All values below are estimates from a machine-learned model of what the named method would give, not calculations or measurements. Some random noise has been added.

Modelling the Ta(110)/Ti-ended Mn5Si3-type Ti5Si3(0001) junction incorporating 1/4 ML of C (remark: this method has passed no lab check, and failed one on pairs that react) with ML-estimated r2SCAN+rVV10, one finds that the relaxed interfacial work of separation is 3.4 J/m2.
In the ML-estimated r2SCAN+rVV10 description of Rh(111) in contact with LiNbO3(11-20) (lithium niobate structure) across an interface containing 11.4 H atoms per square nanometre (remark: this method failed a lab check: a work of adhesion's change between two substrates), the relaxed work of adhesion is 0.4 J/m2.
Checked the ML-estimated r2SCAN relaxed separation energy per unit area for Ag(111) on TaN-ended ε-Fe2N-type Ta2N(-12-11) with 0.73 ML of F trapped beneath the film (remark: not checked against measurements) and got 0.3 J/m².
If ML-estimated r2SCAN+rVV10 is used for Cd(0001) on NiGe(111) (MnP structure) with H at a coverage of 0.82 ML trapped beneath the film (remark: this method has passed no lab check, and failed one on pairs that react), the resulting interfacial work of separation is about 0.8 J/m².
The short answer is that the ML-estimated r2SCAN relaxed work of separation (cost per unit area of detaching the film, with the impurity on the more favourable face) for Bi(0001) in contact with Al-ended 211 MAX-type Nb2AlC(0001) across an interface containing Al at a coverage of 0.57 ML (remark: not checked against measurements) is about 0.7 J/m2.
For reference, the ML-estimated r2SCAN+rVV10 relaxed interfacial work of separation for a layer of AgMg(110) on a substrate of orthorhombic perovskite-type LaScO3(100) with Cl at an areal density of 7.7 nm^-2 sandwiched between them (remark: this method failed a lab check: a work of adhesion's change between two substrates) is about 0.9 J/m².
ML-estimated r2SCAN+rVV10 relaxed work of separation for the Mo(110)/C-ended W2C(110) (ζ-Fe2N structure) stack with 3.8 atoms/nm² of C between the layers (remark: this method has passed no lab check, and failed one on pairs that react): about 3.9 J/m2.
Going by ML-estimated r2SCAN, the relaxed work of separation (impurity left on the energetically preferred surface) for a layer of Sn(100) on a substrate of Si3N4(0001) (β-silicon nitride structure) with 12.0 atoms of P per square nanometre sandwiched between them (remark: not checked against measurements) should be 0.56 J/m².
Estimated relaxed work of separation (cost per unit area of detaching the film, with the impurity on the more favourable face) for an overlayer of In(101) on α-cristobalite-type SiO2(101) with 9.8e14 S atoms per square centimetre at the buried interface (remark: this method failed a lab check: a work of adhesion's change between two substrates) (ML-estimated r2SCAN+rVV10): 0.28 J/m2.
Question: For RuAl(110) deposited over B at a coverage of 0.61 ML on ruthenium diboride-type RuB2(210) (remark: not checked against measurements), what is the relaxed separation work (lower of the values for leaving the impurity on the film or on the substrate) in ML-estimated r2SCAN? Answer: 3.0 J/m².
Going by ML-estimated r2SCAN+rVV10, the impurity-modified work of separation for rock salt-type NaF(001) coated with W(110), with Mn impurities at 1.3e15 cm⁻² at the boundary (remark: this method failed a lab check: a work of adhesion's change between two substrates) should be 0.9 J/m2.
For the work of separation (relaxed separated slabs minus the joined interface, per unit area, with the impurity on its preferred side) of Sn(100) on rock salt-type ZrN(001) with 9.5 atoms of F per square nanometre between them (remark: this method has passed no lab check, and failed one on pairs that react), ML-estimated r2SCAN+rVV10 yields 0.46 J/m².
The work of separation for the interface between W(110) and X1 oxyorthosilicate-type La2SiO5(-101) containing an amount of N equivalent to 0.86 ML (remark: this method failed a lab check: a work of adhesion's change between two substrates), according to ML-estimated r2SCAN+rVV10, is 1.5 J/m².
For an overlayer of Rh(001) on CaF2(111) (fluorite structure) with an amount of N equivalent to 0.40 ML at the buried interface (remark: this method failed a lab check: a work of adhesion's change between two substrates), ML-estimated r2SCAN+rVV10 gives the work of separation as 0.4 J/m2.
ML-estimated r2SCAN | Ru(0001) deposited over 2/3 ML of B on rock salt-type MgO(110) (remark: not checked against measurements) | film-substrate work of separation (including relaxation, with the impurity remaining on the surface where it is more stable) | about 3.0 J/m²
Modelling Pt(001) deposited over 12.0 atoms/nm² of C on wolframite-type InTaO4(010) (remark: not checked against measurements) with ML-estimated r2SCAN, one finds that the relaxed work of adhesion is 0.8 J/m².
Within the ML-estimated r2SCAN approximation, the relaxed interfacial work of separation for the interface between In(101) and VSi-ended A15-type V3Si(001) containing 3.7e14 atoms/cm² of F (remark: not checked against measurements) takes the value 1.15 J/m2.
